Surrogate-model predictions

P63/mmc TlInS2(0001) on R-3m KErTe2(0001) | surrogate r2SCAN+rVV10 | work of separation (WoS) 0.56 J/m^2
Pm-3m Cu3Au(100) on I4/m Nb5Te4(110) | surrogate r2SCAN+rVV10 | work of separation (WoS) 1.65 J/m^2
VRh3(100) grown on CoGe2(201) | surrogate r2SCAN+rVV10 | work of separation (WoS) 4.25 J/m^2
Fe(110) grown on SrRuO3(010) | surrogate r2SCAN+rVV10 | work of separation (WoS) 3.54 J/m^2